Machine-learning estimates, not calculations

ML-estimated HSE predicts that Na at an interstitial site paired with a Si-on-Y substitution in cubic Y2O3 in #206 has a pair binding energy (positive if bound) for Si_{Y}²⁻ + Na_{i}⁻ ⇌ (Si_{Y}-Na_{i})³⁻ of 1.42 eV.
ML-predicted HSE gives a S-site vacancy paired with a Ba-on-Mo substitution in 2H-MoS2 in #194 a pair binding energy (positive if bound) for Fermi level in the middle of the gap of 1.43 eV.
ML-HSE predicts that Mn at an interstitial site paired with a Na-on-Zn substitution in ZnSe has a pair binding energy (positive if bound) for Fermi level in the middle of the gap of 0.69 eV.
surrogate HSE predicts that a W-on-Cu substitution paired with a Sc-on-Cu substitution in cuprite Cu2O has a pair binding energy (positive if bound) for Sc_{Cu}⁺ + W_{Cu}⁺ ⇌ (Sc_{Cu}-W_{Cu})²⁺ of -0.15 eV.
ML-HSE predicts that an O-site vacancy paired with a Ga-on-Si substitution in tetragonal HfSiO4 in #141 has a pair binding energy (positive if bound) for Ga_{Si}⁻ + V_{O}⁰ ⇌ (Ga_{Si}-V_{O})⁻ of 1.01 eV.
surrogate HSE predicts that a vacancy of Hf next to interstitial N in HfO2 in Pca21 has a pair binding energy (positive if bound) for Fermi level at the conduction band minimum of -0.14 eV.
ML-predicted HSE predicts that vanadium at an interstitial site paired with Co at an interstitial site in tetragonal SnO has a pair binding energy (positive if bound) for Co_{i}⁺ + vanadium_{i}³⁺ ⇌ (Co_{i}-vanadium_{i})⁴⁺ of -0.56 eV.
surrogate HSE predicts that B on Ga's site next to Hf on Ga's site in zinc-blende GaP in F-43m has a pair binding energy (positive if bound) for B_{Ga}⁰ + Hf_{Ga}⁺ ⇌ (B_{Ga}-Hf_{Ga})⁺ of 0.06 eV.
surrogate HSE gives a Mg-on-Ga substitution paired with a Mg-on-Ga substitution in GaAs a pair binding energy (positive if bound) for Mg_{Ga}⁻ + Mg_{Ga}⁻ ⇌ (Mg_{Ga}-Mg_{Ga})²⁻ of -0.32 eV.
estimated HSE gives Co at an interstitial site paired with a Cl-on-O substitution in β-Ga2O3 in #12 a pair binding energy (positive if bound) for Fermi level at the host's own trapped hole's level of -0.96 eV.
surrogate HSE gives a Fe-on-Zr substitution paired with an Al-on-Zr substitution in baddeleyite (ZrO2) a pair binding energy (positive if bound) for Al_{Zr}⁻ + Fe_{Zr}⁰ ⇌ (Al_{Zr}-Fe_{Zr})⁻ of 0.33 eV.
ML-estimated HSE predicts that a Te-on-N substitution paired with a Si-on-N substitution in GaN has a pair binding energy (positive if bound) for Fermi level at the valence band maximum of -0.09 eV.
ML-predicted HSE predicts that an As-site vacancy paired with a Hf-on-B substitution in cubic BAs in #216 has a pair binding energy (positive if bound) for Fermi level at the valence band maximum of 1.04 eV.
ML-predicted HSE predicts that F on O's site next to Te on O's site in theta-Al2O3 in C2/m has a pair binding energy (positive if bound) for F_{O}⁺ + Te_{O}⁰ ⇌ (F_{O}-Te_{O})⁺ of 0.51 eV.
estimated HSE gives a Ge-on-Al substitution paired with an As-on-N substitution in AlN a pair binding energy (positive if bound) for Fermi level in the middle of the gap of 0.43 eV.
ML-HSE gives an Au-on-Si substitution paired with an As-on-Si substitution in 4H-SiC a pair binding energy (positive if bound) for As_{Si}⁺ + Au_{Si}³⁻ ⇌ (As_{Si}-Au_{Si})²⁻ of 1.26 eV.